Estimated by a model fitted to DFT

We ran ML-predicted r2SCAN+rVV10 on Sr(001) bonded to Nb-ended Nb$_{2}$AlC(0001) (211 MAX type) (remark: this method has passed no lab check, and failed one on pairs that react) and found that its work of separation is 1.9 J/m2.

When a film of CsCl-type PrCd(100) on cubic YSb(100) is calculated with ML-predicted r2SCAN+rVV10, the work of separation is 1.41 J/m2.

When Fd-3m MgAl2O4(111) on P63/m Si3N4(10-10) is calculated with ML-predicted r2SCAN+rVV10, the work of separation is 2.75 J/m2.

We ran ML-predicted r2SCAN+rVV10 on a film of CsCl-type HoHg(111) on orthorhombic TaNi$_{3}$(010) and found that its work of separation is 3.76 J/m2.